A fitted model's guesses for real and hypothetical materials.

ML-r2SCAN+rVV10 run on Pd5Te4 in P321 finished: Drude plasma energy ħΩ_p = 3.49 eV
ML-r2SCAN with HSE06 band edges run on c-BN(001) contacted by Ni3Si (remark: this method failed a lab check) finished: barrier height Φ_Bn = 3.43 eV